Machine-learning estimates, not calculations

Q: What does ML-predicted HSE06 give for a nearest-neighbor pair of Ga on the Hf site and a Be atom occupying a Hf site in HfZrO4 (space group Pc) (an ordered alloy)?
A: The Fermi-level-dependent binding energy at the host's own trapped hole's level is 1.03 eV.

Q: What does estimated HSE06 give for Si at a site normally held by In and one I atom in place of a host O atom on neighbouring sites in bixbyite In2O3?
A: The reaction energy gain for I_O(+3) + Si_In(+1) → I_O–Si_In(+4) is 0.01 eV.

Task: estimate the estimated HSE06 result for one Li atom in an interstitial position immediately neighbouring Li occupying one Al site in α-Al2O3.
Answer: energy released by the reaction Li_Al(-1) + Li_i(+1) → Li_Al–Li_i(0) 1.11 eV

Task: estimate the ML-estimated HSE06 result for arsenic replacing a nitrogen atom paired with substitutional zinc on the boron sublattice in h-BN.
Answer: binding energy (positive if they attract) (between neutral defects) 1.8 eV

Q: What does estimated HSE06 give for a single S atom replacing O in the first coordination shell of Sr at a site normally held by Ge in hexagonal GeO2?
A: The energy lowering upon pairing, S_O(0) + Sr_Ge(-1) → S_O–Sr_Ge(-1) is 1.65 eV.

Task: estimate the ML-estimated HSE06 result for an extra, interstitial Li atom paired with interstitial Li in germanium.
Answer: energy lowering upon pairing, Li_i(+1) + Li_i(+1) → Li_i–Li_i(+2) -0.24 eV

Task: estimate the surrogate HSE06 result for the nearest-neighbour configuration of Nb substituting for Mg and one K atom in an interstitial position in rock-salt MgO.
Answer: reaction energy gain for Nb_Mg(+1) + K_i(+1) → Nb_Mg–K_i(+2) -0.25 eV

Task: estimate the ML-predicted HSE06 result for the 1NN complex of Ti at a site normally held by Al with Sn substituting for Al in wurtzite AlN.
Answer: pair binding energy at total charge +1 0.1 eV

Q: What does estimated HSE06 give for a nearest-neighbor pair of rhenium replacing a molybdenum atom and bromine at a sulfur site in bulk 2H-MoS2?
A: The binding energy (positive if they attract) (Fermi level at the conduction band's bottom) is 0.11 eV.

Q: What does surrogate HSE06 give for one C atom in an interstitial position directly beside Sc at a site normally held by Sn in rutile SnO2?
A: The binding energy associated with Sc_Sn(-1) + C_i(+4) → Sc_Sn–C_i(+3) is 3.02 eV.

Q: What does ML-estimated HSE06 give for a complex of N on the O site and Sc substituting for La in rhombohedral perovskite LaAlO3?
A: The binding energy for all-neutral constituents is 0.17 eV.

Q: What does ML-HSE06 give for a nearest-neighbor pair of Y in place of one Hf atom and Mo on the Si site in hafnon, HfSiO4?
A: The binding energy evaluated at mid-gap is 0.44 eV.

Q: What does surrogate HSE06 give for W at a site normally held by In in the first coordination shell of one Re atom in place of a host Zn atom in InGaZnO4 (space group P2/m) (an ordered alloy)?
A: The binding energy for Re_Zn(+2) + W_In(+1) → Re_Zn–W_In(+3) is -0.35 eV.

Task: estimate the ML-predicted HSE06 result for substitutional Mg on the Zn site directly beside Al occupying one Zn site in ZnTe (space group F-43m).
Answer: binding energy evaluated at the conduction band's bottom 0.07 eV

Task: estimate the estimated HSE06 result for vanadium at an interstitial site paired with H at an interstitial site in 3C-carborundum (space group F4̄3m).
Answer: binding energy for (Hᵢ–vanadiumᵢ)²⁺ formed from Hᵢ¹⁺ + vanadiumᵢ¹⁺ (energy released on pairing) 1.01 eV

Task: estimate the estimated HSE06 result for a nearest-neighbor pair of Se at a Si site and Ag at a Si site in c-Si.
Answer: E_B (neutral) 2.24 eV